Estimates from a network trained on simulations for real and hypothetical materials (not first-principles results):

Q: What does ML-r²SCAN+rVV10 give for a neutral Se vacancy in In4SnSe4 (Pa-3) (Se-rich)?
A: The defect formation energy is 2.38 eV.

Task: estimate the ML-r2SCAN meta-GGA result for a neutral F vacancy in Sm3O4F (R-3m) (F-rich).
Answer: defect formation energy 6.49 eV

Q: What does ML-HSE06 hybrid DFT give for a neutral O vacancy in Mn3W2TeO12 (P2/c) (O-rich)?
A: The defect formation energy is 2.15 eV.

Q: What does ML-r2SCAN meta-GGA give for a neutral F vacancy in BaSrPdF6 (Cmce) (F-rich)?
A: The defect formation energy is 4.12 eV.

Q: What does ML-r2SCAN meta-GGA give for a neutral N vacancy defect in Hf$_{3}$MoN$_{6}$ (P$\bar{6}$2m) (N-rich conditions)?
A: The defect formation energy is 1.12 eV.

Task: estimate the ML-r2SCAN meta-GGA result for a neutral C vacancy defect in HfW$_{4}$C$_{5}$ (P$\bar{3}$m1) (C-rich conditions).
Answer: defect formation energy 0.96 eV

Task: estimate the ML-r2SCAN meta-GGA result for a neutral N vacancy defect in N$_{3}$B$_{3}$C (Cmcm) (N-rich conditions).
Answer: defect formation energy 5.98 eV

Task: estimate the ML-r2SCAN meta-GGA result for a neutral Se vacancy defect in Rb$_{2}$Pd$_{3}$Se$_{4}$ (Fmmm) (Se-rich conditions).
Answer: defect formation energy 2.19 eV